Neural-network predictions for real and hypothetical materials (not simulated directly).

compound; theory; remark; formation energy [eV/atom]
amorphous Si50Sr26Na18Nb6 oxide; ML-r²SCAN+rVV10; a learned potential made the glass; -3.0
In0.39Ge0.31Sn0.3O1.805 glass; ML-r²SCAN+rVV10; a learned potential made the glass; -1.8
Zn0.43Ge0.34Ga0.18Al0.05O1.455 glass; ML-r²SCAN+rVV10; a learned potential made the glass; -1.8
Ge10Se47Si43 glass; ML-r²SCAN+rVV10; a learned potential made the glass; -0.2
HfSiLaOxNy glass (Hf:Si:La = 53:38:9, O:N = 61:39); ML-r²SCAN+rVV10; a learned potential made the glass; -2.6
Si0.65La0.31Mg0.04O1.805 glass; ML-r²SCAN+rVV10; a learned potential made the glass; -3.3
Si0.29Ti0.28Ge0.27Te0.16O2 glass; ML-r²SCAN+rVV10; a learned potential made the glass; -2.4
P0.54In0.37Sn0.09O2.085 glass; ML-r²SCAN+rVV10; a learned potential made the glass; -2.2
SiAlWOxNy glass (Si:Al:W = 61:20:19, O:N = 26:74); ML-r²SCAN+rVV10; a learned potential made the glass; -1.5
Nb0.4Te0.24Ti0.18La0.18O2.11 glass; ML-r²SCAN+rVV10; a learned potential made the glass; -2.7
amorphous N66Al17Si17 oxide; ML-r²SCAN+rVV10; a learned potential made the glass; -1.7
Ga0.55In0.45O1.5 glass; ML-r²SCAN+rVV10; a learned potential made the glass; -1.9
C0.73Si0.27 glass (density 2.632 g/cm³); ML-r²SCAN+rVV10; a learned potential made the glass; 0.5
amorphous Sn29In28Zn25Hf18 oxide; ML-r²SCAN+rVV10; a learned potential made the glass; -2.1
Ge–Si–C–H glass (9 at.% Ge, 18 at.% Si, 47 at.% C and 26 at.% H, density 2.847 g/cm³); ML-r²SCAN+rVV10; a learned potential made the glass; 0.2
amorphous Zr58Ti42; ML-DFT (r2SCAN); a learned potential made the glass; 0.1